These calculated values have been blurred a little, so none is exact

formula; symmetry; system; functional; remark; result
Al2O3; R-3c, #167; diffusion of interstitial Zr, corundum, doubly positive; approximate DFT-r2SCAN; -; migration energy (Em) parallel to [0 0 1] 2.83 eV
beta-Ga2O3; -; vacancy–In complex (VGa–InGa); approximate DFT-HSE06; "In_Ga–v_Ga can rearrange into a lower defect; v_Ga can rearrange into a lower defect"; association energy (energy released on pairing) for neutral defects 0.11 eV
wurtzite AlN; P63mc; Zn on Al's site next to a vacancy of Al; approximate DFT-HSE06; "Zn_Al–v_Al(-4) may not be converged; Zn_Al–v_Al can rearrange into a lower defect"; transition level (−3/−4) above Ev 3.45 eV
monoclinic HfO2; P21/c; Ba on Hf's site next to Nb on Hf's site; approximate DFT-HSE06; "the host may rearrange around Ba_Hf–Nb_Hf(+1); the host may rearrange around Ba_Hf(0)"; association energy (energy released on pairing) for (Ba_Hf-Nb_Hf)^+1 from Ba_Hf^0 + Nb_Hf^+1 0.68 eV
hexagonal La2O3; P-3m1; Ge on La's site next to Y on La's site; approximate DFT-HSE06; the host may rearrange around Ge_La–Y_La(-3); association energy (energy released on pairing) for (Ge_La-Y_La)^-3 from Ge_La^-3 + Y_La^0 0.28 eV
4H-SiC; -; vacancy–B complex (VSi–BSi); approximate DFT-HSE06; "B_Si–v_Si can rearrange into a lower defect; v_Si can rearrange into a lower defect"; association energy (energy released on pairing) for (B_Si-V_Si)^-1 from B_Si^-1 + V_Si^0 -0.02 eV
baddeleyite (ZrO2); -; missing O atom (VO); approximate DFT-HSE06; -; donor level (+1/0) below Ec 1.04 eV
diamond cubic Si; Fd-3m, #227; Pt–C complex (PtSi–CSi); approximate DFT-HSE06; -; association energy (energy released on pairing) for EF = Ev + Eg/2 0.68 eV